A fitted model's guesses for known or invented materials:

Task: estimate the ML-r²SCAN result for Cr2Ta (space group C2/m).
Answer: optical absorption per unit volume of a small spherical particle in water between 400 and 700 nm 8.27 μm²/μm³

Q: What does ML-r²SCAN give for RhCaY (space group Pmm2, orthorhombic)?
A: The optical absorption per unit volume of a small spherical particle in water between 400 and 700 nm is 20.2 μm²/μm³.

Q: What does ML-r²SCAN give for AuPt₅Cu₄ (space group P4/mmm, tetragonal)?
A: The optical absorption per unit volume of a small spherical particle in water between 400 and 700 nm is 18.2 μm²/μm³.

Task: estimate the ML-r²SCAN result for Al₈LaY₃ (space group P3m1, trigonal).
Answer: optical absorption per unit volume of a small spherical particle in water between 400 and 700 nm 12.2 μm²/μm³

Q: What does ML-r²SCAN give for Al₄Rh₂Zr₅ (space group Pbam, orthorhombic)?
A: The optical absorption per unit volume of a small spherical particle in water between 400 and 700 nm is 13.2 μm²/μm³.

Task: estimate the ML-r²SCAN result for GaTa₄Np₂YbO₉ (space group P2/c, monoclinic).
Answer: optical absorption per unit volume of a small spherical particle in water between 400 and 700 nm 17.1 μm²/μm³

Task: estimate the ML-r²SCAN result for Pd₄La₂GeSb₃ (space group P3c1, trigonal).
Answer: optical absorption per unit volume of a small spherical particle in water between 400 and 700 nm 18.5 μm²/μm³

Task: estimate the ML-r²SCAN result for Au₂Pd₂Mg₁₂Hf₃Gd (space group P4̄m2, tetragonal).
Answer: optical absorption per unit volume of a small spherical particle in water between 400 and 700 nm 18.7 μm²/μm³